Task: estimate the ML-DFT (r2SCAN) result for Mn<sub>2</sub>SiGe (P2<sub>1</sub>/m, No. 11).
Answer: volume magnetization μ<sub>0M</sub> 0.907 T

Task: estimate the ML-r2SCAN+U shifted to the HSE06 gap result for GdVO<sub>3</sub> (P-1, No. 2).
Answer: direct absorption onset at α = 1 μm⁻¹ 2.79 eV

Task: estimate the ML-DFT (r2SCAN) result for ZrTaGa<sub>4</sub> (I-4m2, No. 119).
Answer: interband ε<sub>2</sub> averaged over 800–2500 nm 27.8

Task: estimate the ML-r2SCAN+rVV10 result for C5H5CuN3O6 (C2/c).
Answer: CB1–CB2 separation within the CBM spin channel 0.00 eV